formula & theory & remark & electron barrier [eV] \\
\hline
HfC on Si(110) & ML-r²SCAN with HSE06 band edges & this method failed a lab check & 0.42 \\
VRh on α-Ga2O3(11-20) & ML-r²SCAN with HSE06 band edges & this method failed a lab check & 0.61 \\
SiGe(001) covered by Hf$_5$Ga$_3$ & ML-r²SCAN with HSE06 band edges & this method failed a lab check & 0.50 \\
InAs(110) covered by ZrCr$_2$ & ML-r²SCAN with HSE06 band edges & this method failed a lab check & -0.45 \\
BAs(001) covered by RhBi & ML-r²SCAN with HSE06 band edges & this method failed a lab check & 1.48 \\
GaN(10$\bar{1}$0) covered by ScPt & ML-r²SCAN with HSE06 band edges & this method failed a lab check & 0.76 \\
BAs(001) covered by Hf$_2$Ni & ML-r²SCAN with HSE06 band edges & this method failed a lab check & 1.05 \\
TaPd3 on Si(001), with segregated Ba & ML-r²SCAN with HSE06 band edges & this method failed a lab check & 0.43 \\
AlGaN$_2$(10$\bar{1}$0) covered by Ti$_2$AlN & ML-r²SCAN with HSE06 band edges & this method failed a lab check & 1.60 \\
NbGe2 on InGaP2(001) & ML-r²SCAN with HSE06 band edges & this method failed a lab check & 0.84 \\
Ga$_2$AsP(001) covered by Be$_5$Au & ML-r²SCAN with HSE06 band edges & this method failed a lab check & 1.10 \\
c-BN(001) covered by PdCu$_3$ & ML-r²SCAN with HSE06 band edges & this method failed a lab check & 3.55 \\